formula & theory & remark & work of separation per unit area [J/m^2] \\
\hline
Ta(110)/Ba4As2O(001) junction & ML-r2SCAN+rVV10 & this method failed a lab check & 1.34 \\